Surrogate-model predictions

estimated HSE predicts that a substitutional Cl impurity at the S site next to a substitutional Ga impurity at the Zn site in zinc-blende ZnS has a binding energy (positive if they attract) (between neutral defects) of 1.4 eV.
ML-HSE predicts that Co in an interstitial position next to H in an interstitial position in 3C-SiC [F4̄3m] has a binding energy (positive if they attract) (Co_i(+1) + H_i(-1) → Co_i–H_i(0)) of 1.04 eV.
ML-predicted HSE predicts that a Be antisite on the O site next to a substitutional Cu impurity at the Be site in wurtzite BeO [P6₃mc] has a binding energy (positive if they attract) (Be_O(-3) + Cu_Be(-1) → Be_O–Cu_Be(-4)) of -0.41 eV.
ML-HSE predicts that a substitutional Li impurity at the Al site next to an O self-interstitial in corundum (Al₂O₃) has a binding energy (positive if they attract) (Li_Al(-1) + O_i(0) → Li_Al–O_i(-1)) of 1.61 eV.
ML-predicted r²SCAN gives the Al–vacancy pair moving on the N sublattice in TiN a migration barrier of 4.08 eV.
surrogate HSE gives a substitutional Cl impurity at the N site next to a substitutional S impurity at the N site in cubic BN [F4̄3m] a binding energy (positive if they attract) (Cl_N(0) + S_N(+1) → Cl_N–S_N(+1)) of 0.22 eV.
ML-estimated HSE gives vanadium migration by the interstitial mechanism in Si [Fd-3m] (diamond-cubic, charge +3) a migration barrier of 1.38 eV.
estimated HSE gives Asᵢ diffusion in tetragonal ZrSiO₄ [I4₁/amd] (zircon-type, charge state -1) a migration barrier of 0.66 eV.
estimated HSE predicts that Ge on Y's site next to Sc on Y's site in cubic Y2O3 [Ia-3] has a binding energy (positive if they attract) (Fermi level at the conduction band's bottom) of -0.05 eV.
ML-estimated HSE predicts that substitutional Mg next to substitutional Sr in cubic diamond (C) has a binding energy (positive if they attract) (Mg_C(0) + Sr_C(0) → Mg_C–Sr_C(0)) of 8.02 eV.
surrogate r²SCAN gives Fe migration by the interstitial mechanism in HfSiO4 [I41/amd] (zircon-type, charge +2) a migration barrier of 0.56 eV.
ML-estimated HSE predicts that a substitutional Ga impurity at the Zr site next to vanadium in an interstitial position in monoclinic ZrO₂ [P2₁/c] has a binding energy (positive if they attract) (Ga_Zr(-1) + vanadium_i(+3) → Ga_Zr–vanadium_i(+2)) of 1.56 eV.